cubic ordered In0.25Al0.75P in P-43m, at a temperature of 300 K
functional: ML-DFT (r2SCAN)
ω at 50% κph accumulation: 64.7 1/cm

tetragonal BaLa2PdO5 in P4/mbm, at a temperature of 300 K
functional: ML-DFT (r2SCAN)
ω at 50% κph accumulation: 62.9 1/cm